Surrogate-model predictions

According to ML-r2SCAN+rVV10, the interface between Na(110) and Ta-ended CuAl2-structured Ta2B(001) (remark: this method has passed no lab check, and failed one on pairs that react) has a work of separation of 1.4 J/m².
At the ML-r2SCAN+rVV10 level, Pd7Se4(110) on ZnGeP2(101) (remark: this method failed a lab check: work of separation) shows a work of separation of 1.8 J/m².
At the ML-r2SCAN+rVV10 level, Mn2Au(103) on SrZn2P2(10-11) (remark: this method failed a lab check: work of separation) shows a work of separation of 1.3 J/m².
At the ML-r2SCAN+rVV10 level, VIr3(111) on YFeO3(110) (remark: this method failed a lab check: work of separation) shows a work of separation of 2.5 J/m².
According to ML-r2SCAN+rVV10, ScSe(100) on Ir2P(111) has a work of separation of 2.4 J/m².
At the ML-r2SCAN+rVV10 level, Ni3S2(01-12) on NbIr3(100) shows a work of separation of 3.8 J/m².
According to ML-r2SCAN+rVV10, TaN(10-11) (P-62m) on Cs2SnCl6(100) (remark: this method failed a lab check: work of separation) has a work of separation of 0.4 J/m².
According to ML-r2SCAN+rVV10, P63mc MoN(11-20) on R-3 NaBiO3(0001) (remark: this method failed a lab check: work of separation) has a work of separation of 5.1 J/m².
According to ML-r2SCAN+rVV10, Cu3PSe4(010) on Dy2O2Te(101) has a work of separation of 0.6 J/m².
According to ML-r2SCAN+rVV10, monoclinic MoTe2(001) on La2O2Te(103) (remark: this method failed a lab check: work of separation) has a work of separation of 0.4 J/m².
According to ML-r2SCAN+rVV10, Ir(111) on Ba2PbO4(110) (remark: this method failed a lab check: work of separation) has a work of separation of 2 J/m².
According to ML-r2SCAN+rVV10, Ti3AlC(100) on BaHfN2(001) (remark: this method failed a lab check: work of separation) has a work of separation of 1.8 J/m².
At the ML-r2SCAN+rVV10 level, Zr2Se(100) on Ni2In3(0001) shows a work of separation of 1.4 J/m².
At the ML-r2SCAN+rVV10 level, Cr3Si(110) on Ti2O(0001) shows a work of separation of 5.5 J/m².
At the ML-r2SCAN+rVV10 level, R-3m RbErS2(0001) on P63mc InN(0001)A shows a work of separation of 0.5 J/m².
At the ML-r2SCAN+rVV10 level, TmTl(111) on HgIn(11-20) shows a work of separation of 2 J/m².